Estimates for ideal, clean interfaces

[ML-estimated r2SCAN+rVV10] cubic Laves phase LuIr2 (111)/hexagonal MoSe2 (0001) stack (remark: this method failed a lab check: work of separation): work of separation = 1.2 J m-2
[ML-estimated r2SCAN+rVV10] P63/mmc Lu(10-11) on P-3m1 SrMg2N2(0001) (remark: this method failed a lab check: work of separation): work of separation = 1.9 J m-2
[ML-estimated r2SCAN+rVV10] R-3c Zr3O(0001) on P6/mmm NdGa2(0001): work of separation = 3.2 J m-2
[ML-estimated r2SCAN+rVV10] Mg (0001) on top of NaTaO3 (010) (orthorhombic perovskite type) (remark: this method failed a lab check: a work of adhesion's change between two substrates): work of separation = 0.6 J m-2
[ML-estimated r2SCAN+rVV10] Fd-3m MgCu2(100) on Cmcm ScGe(010): work of separation = 2 J m-2
[ML-estimated r2SCAN+rVV10] P-6m2 NbN(10-11) on I-42d CuPN2(100) (remark: this method failed a lab check: work of separation): work of separation = 3.4 J m-2
[ML-estimated r2SCAN+rVV10] P63/mmc Nb4AlC3(0001) on Ima2 Ca2Ga2O5(110) (remark: this method failed a lab check: work of separation): work of separation = 1.8 J m-2
[ML-estimated r2SCAN+rVV10] hexagonal Hf (10-10)/tetragonal SrO2 (001) stack (remark: this method failed a lab check: work of separation): work of separation = 7.9 J m-2
[ML-estimated r2SCAN+rVV10] antifluorite Rh2P (110)/tetragonal Sr2ZnN2 (001) stack (remark: this method failed a lab check: work of separation): work of separation = 1.5 J m-2
[ML-estimated r2SCAN+rVV10] F-43m GaAs(100) on Fm-3m LiBr(110): work of separation = 0.3 J m-2
[ML-estimated r2SCAN+rVV10] hexagonal ZnS (0001)A [4H polytype]/rhombohedral Sb2Te3 (0001) stack: work of separation = 0.3 J m-2
[ML-estimated r2SCAN+rVV10] orthorhombic YF3 (010)/cubic Mg2Ge (110) stack: work of separation = 0.9 J m-2
[ML-estimated r2SCAN+rVV10] orthorhombic TiSi (110)/cubic CdS (110) stack (remark: this method failed a lab check: work of separation): work of separation = 1.2 J m-2
[ML-estimated r2SCAN+rVV10] Ir(001) on HfSiO4(101) (zircon structure) (remark: this method failed a lab check: a work of adhesion's change between two substrates): work of separation = 1.8 J m-2
[ML-estimated r2SCAN+rVV10] Fm-3m ScB12(111) on R-3c Fe2O3(0001) (remark: this method failed a lab check: work of separation): work of separation = 2.4 J m-2
[ML-estimated r2SCAN+rVV10] P42/mnm IrO2(110) on Pm-3m AuZn(111): work of separation = 2.3 J m-2
[ML-estimated r2SCAN+rVV10] α-Co2Si (001)/hexagonal Zn (10-10) stack: work of separation = 2.8 J m-2
[ML-estimated r2SCAN+rVV10] Fm-3m Al(110) on P213 PtAl(110): work of separation = 3.3 J m-2
[ML-estimated r2SCAN+rVV10] face-centered cubic Pd (100)/tetragonal CuAu (001) stack: work of separation = 4 J m-2
[ML-estimated r2SCAN+rVV10] cubic CsAu (110)/tetragonal GeO2 (100) stack: work of separation = 0.6 J m-2
[ML-estimated r2SCAN+rVV10] P6/mmm YCu5(0001) on P63mc CdSe(0001)A (remark: this method failed a lab check: work of separation): work of separation = 1.6 J m-2
[ML-estimated r2SCAN+rVV10] hexagonal close-packed Os (10-10)/cubic ZnSe (100) stack (remark: this method failed a lab check: work of separation): work of separation = 2.1 J m-2
[ML-estimated r2SCAN+rVV10] P63/mmc WS2(0001) on R-3m RbHoSe2(0001): work of separation = 0.2 J m-2
[ML-estimated r2SCAN+rVV10] orthorhombic YAlO3 (100)/rhombohedral AlF3 (01-12) stack: work of separation = 1.7 J m-2